## Au [I4/mmm], dilute Mn solute
ML-r2SCAN results
solution enthalpy referenced to the pure solute element: -0.91 eV

## manganese monogermanide [Pnma, no. 62], (001) surface
ML-r2SCAN results
surface energy γ: 1.10 J/m²

## PbHfO3/Ca0.5Pb0.5SnO3 heterojunction, strained to KTaO3 (001)
an ML model of a dielectric-dependent hybrid + SOC results
remark: this method failed a lab check
valence band step from Ca0.5Pb0.5SnO3 to PbHfO3: 0.03 eV

## a-Si0.82Zn0.12Al0.06Ox
ML-r²SCAN+rVV10 results
remark: a learned potential made the glass
formation energy relative to the pure elements: -2.85 eV per atom

## amorphous S61Y25Al14 oxynitride with 40% N
ML-r2SCAN results
remark: a learned potential made the glass
predicted E_g including tail states: 3.13 eV

## Yb4TeP4W3Se17 [P63mc, no. 186], (11-20) surface
ML-r2SCAN results
ionization energy: 5.03 eV

## cubic C (111) contacted by Sn (100)
ML-r²SCAN+rVV10 with HSE06 band edges results
remark: this method failed a lab check
Schottky barrier height for electrons: 4.23 eV

## amorphous Si54Ti46 oxynitride with 21% N
ML-r2SCAN results
remark: a learned potential made the glass
energy of formation (E_form): -2.49 eV per atom

## Rb2PbBr5Cl [P-1, no. 2]
ML-r²SCAN+rVV10 results
effective mass of holes: 1.93 m0

## Zn [P63/mmc], dilute Al solute
ML-r2SCAN results
solution enthalpy referenced to the pure solute element: 0.12 eV

## HfAu3 [Pmmn, no. 59]
ML-r2SCAN results
electron-phonon resistivity at 300 K: 20.8 uOhm cm

## LaPO4 (010) (monazite type) with an Au (001) overlayer
ML-r²SCAN+rVV10 with HSE06 band edges results
Schottky barrier height for electrons: 4.28 eV

## amorphous C67Si18Nb15 at 3.153 g/cm³
ML-r²SCAN+rVV10 results
remark: a learned potential made the glass
formation energy relative to the pure elements: 0.41 eV per atom

## LuPd (111) covered by RuAs2 (001), fit 3
ML-r²SCAN+rVV10 results
remark: this method failed a lab check
ideal work of separation: 3.06 J/m²

## LaAl0.5Lu0.5O3/SrZr0.75Ti0.25O3 heterojunction, strained to K0.5Ag0.5Ta0.75Sb0.25O3 (001)
an ML model of a dielectric-dependent hybrid + SOC results
remark: this method failed a lab check
valence band step from SrZr0.75Ti0.25O3 to LaAl0.5Lu0.5O3: 0.56 eV

## Sc2Mg3Ga3 [Pm, no. 6], (102) surface
ML-r2SCAN results
surface energy γ: 1.06 J/m²